terbium orthoborate (No. 167), at 300 K by ML-r2SCAN -> monoisotopic lattice thermal conductivity 5 W/m·K
Bi2Co4O9 (No. 165), at 300 K by ML-r2SCAN+U -> monoisotopic lattice thermal conductivity 7 W/m·K
AlBiP2Te6 (No. 146), temperature: 300 by ML-r2SCAN+rVV10 -> direction-averaged phonon thermal conductivity of the isotopically pure crystal at 300 K from the Boltzmann transport equation with r2SCAN 1.4 W/m·K
Bi4Pb3Ru3Sn3Ta2 (No. 82), temperature: 300 by ML-r2SCAN+rVV10 -> direction-averaged phonon thermal conductivity of the isotopically pure crystal at 300 K from the Boltzmann transport equation with r2SCAN 2.3 W/m·K
zinc phosphate (No. 1) by ML-r2SCAN -> direction-averaged phonon thermal conductivity of the isotopically pure crystal at 300 K from the Boltzmann transport equation with r2SCAN 2.4 W/m·K
ordered InTe0.75S0.25 (No. 186) by ML-r2SCAN+D4 -> direction-averaged phonon thermal conductivity of the isotopically pure crystal at 300 K from the Boltzmann transport equation with r2SCAN 5 W/m·K
Gd3O12Sc5 (No. 217), at 300 K by ML-r2SCAN -> monoisotopic lattice thermal conductivity 3.0 W/m·K
iron tellurate (No. 136) by ML-r2SCAN -> direction-averaged phonon thermal conductivity of the isotopically pure crystal at 300 K from the Boltzmann transport equation with r2SCAN 18 W/m·K
AlNbO5Sr (No. 15), temperature: 300 by ML-r2SCAN -> direction-averaged phonon thermal conductivity of the isotopically pure crystal at 300 K from the Boltzmann transport equation with r2SCAN 4 W/m·K
Fe3HfMo2O18Y6 (No. 5), at 300 K by ML-r2SCAN+U -> monoisotopic lattice thermal conductivity 4 W/m·K
B12LaN8NaO8 (No. 5), temperature: 300 by ML-r2SCAN -> direction-averaged phonon thermal conductivity of the isotopically pure crystal at 300 K from the Boltzmann transport equation with r2SCAN 11 W/m·K
Nd2O10Rb5Sm3 (No. 5) by ML-r2SCAN -> direction-averaged phonon thermal conductivity of the isotopically pure crystal at 300 K from the Boltzmann transport equation with r2SCAN 2.8 W/m·K
MnP2S8Sr (No. 147), at 300 K by ML-r2SCAN -> monoisotopic lattice thermal conductivity 0.9 W/m·K
GaScO3 (R3c), temperature: 300 by ML-r2SCAN -> direction-averaged phonon thermal conductivity of the isotopically pure crystal at 300 K from the Boltzmann transport equation with r2SCAN 10 W/m·K
Sr2BeBi2 (Cmc21), temperature: 300 by ML-r2SCAN+rVV10 -> direction-averaged phonon thermal conductivity of the isotopically pure crystal at 300 K from the Boltzmann transport equation with r2SCAN 1.8 W/m·K
CaK2Se4Si (No. 70), at 300 K by ML-r2SCAN+rVV10 -> monoisotopic lattice thermal conductivity 0.6 W/m·K